## FrPdThTe3 (Cmcm)
ML-r2SCAN+rVV10 results
estimated lowest direct bandgap including spin-orbit interaction: 0.65 eV

## I2 Sb2 Se1 Te1 (No. 6)
ML-r2SCAN+rVV10 results
estimated lowest direct bandgap including spin-orbit interaction: 1.02 eV

## F2 O2 Pt1 (No. 63)
ML-HSE06 results
estimated lowest direct bandgap including spin-orbit interaction: 2.04 eV

## Ga8 Mg1 N14 W3 (No. 160)
ML-r2SCAN results
estimated lowest direct bandgap including spin-orbit interaction: 0.97 eV

## O26 Sb6 Si4 Sr3 (No. 189)
ML-r2SCAN results
estimated lowest direct bandgap including spin-orbit interaction: 3.67 eV

## SrIn2Ta2O9 (Aea2)
ML-HSE06 results
estimated lowest direct bandgap including spin-orbit interaction: 4.14 eV

## Br8 Ca2 Na1 Y1 (No. 10)
ML-r2SCAN+rVV10 results
estimated lowest direct bandgap including spin-orbit interaction: 4.24 eV

## Ca2 Cl7 K3 (No. 139)
ML-HSE06 results
estimated lowest direct bandgap including spin-orbit interaction: 6.42 eV

## Dy2 Mg1 O6 Sn1 (No. 14)
ML-r2SCAN results
remark: 4f levels left out
estimated lowest direct bandgap including spin-orbit interaction: 4.84 eV

## Pa1 Sb4 Sc1 Sr2 (No. 10)
ML-r2SCAN+rVV10 results
estimated lowest direct bandgap including spin-orbit interaction: 0.33 eV

## Sn2 Sr1 Te3 (No. 71)
ML-HSE06 results
estimated lowest direct bandgap including spin-orbit interaction: 0.93 eV

## In1 Na4 Se6 Si2 (No. 5)
ML-HSE06 results
estimated lowest direct bandgap including spin-orbit interaction: 2.27 eV

## F1 I1 In1 Tl1 (No. 1)
ML-HSE06 results
estimated lowest direct bandgap including spin-orbit interaction: 2.15 eV

## Cr4 Cs8 I18 K2 Na1 Y1 (No. 2)
ML-r2SCAN+rVV10 results
estimated lowest direct bandgap including spin-orbit interaction: 1.18 eV

## LuNbZn2In2N2O6 (C2/m)
ML-GW (G0W0@r2SCAN) results
estimated lowest direct bandgap including spin-orbit interaction: 2.66 eV

## Bi1 Rh3 S6 (No. 11)
ML-r2SCAN+rVV10 results
estimated lowest direct bandgap including spin-orbit interaction: 0.78 eV

## Ca4 Ga2 Pb4 S6 Se5 (No. 2)
ML-r2SCAN+rVV10 results
estimated lowest direct bandgap including spin-orbit interaction: 1.53 eV

## Fe3 La1 Rb12 Te24 Y8 (No. 12)
ML-HSE06 results
estimated lowest direct bandgap including spin-orbit interaction: 1.19 eV

## La2 Se7 Sn2 (No. 227)
ML-r2SCAN results
estimated lowest direct bandgap including spin-orbit interaction: 0.22 eV

## Li6 N6 Ti2 Zr1 (No. 147)
ML-r2SCAN results
estimated lowest direct bandgap including spin-orbit interaction: 2.38 eV

## In1 S3 Ti1 (No. 162)
ML-GW (G0W0@r2SCAN) results
estimated lowest direct bandgap including spin-orbit interaction: 0.89 eV

## Ag1 S1 Te1 Y1 (No. 4)
ML-HSE06 results
estimated lowest direct bandgap including spin-orbit interaction: 1.53 eV

## KCeCuTe3 (Cmcm)
ML-HSE06 results
estimated lowest direct bandgap including spin-orbit interaction: 1.10 eV

## SrMgAl4O8 (Imm2)
ML-r2SCAN results
estimated lowest direct bandgap including spin-orbit interaction: 5.18 eV